Surrogate-model predictions

Task: estimate the ML-r²SCAN+rVV10 result for platinum(111) deposited on cubic copper(I) iodide (111)A (remark: this method failed a lab check: work of separation).
Answer: work of separation 1.31 J m⁻²

Task: estimate the ML-r²SCAN+rVV10 result for I4mm BaSrTi2O6(100) [perovskite (110)] on P-4m2 AlInP2(100) [zincblende (110)].
Answer: work of separation 1.69 J m⁻²

Task: estimate the ML-r²SCAN+rVV10 result for FeCo(110) deposited on actinium oxide (0001) (remark: this method failed a lab check: work of separation).
Answer: work of separation 1.48 J m⁻²

Q: What does ML-r²SCAN+rVV10 give for ThRh3(111) deposited on silica(101) [P41212] (remark: this method failed a lab check: work of separation)?
A: The work of separation is 2.62 J m⁻².